Predictions of a model fitted to DFT (not first-principles results):

## monoclinic HgCdZn(SH)S₂Cl (#11)
ML-HSE06+D3 results
E_f: -0.6 eV atom⁻¹

## Li2CeCl6 (P-3m1)
ML-r²SCAN+rVV10 results
E_f: -2.2 eV atom⁻¹